# Output of a DFT surrogate for materials that may not exist

With an ML model of a dielectric-dependent hybrid + spin-orbit coupling, we obtain for the interface of NaNbO3 with SrTiO3 (substrate: KTa0.5Nb0.5O3(001)) (remark: this method failed a lab check) a hole barrier from the first layer into the second of -0.19 eV.
With ML-HSE, we obtain for Rb2NbBr2Cl4 (space group I4/mmm) an estimated band gap of 1.33 eV.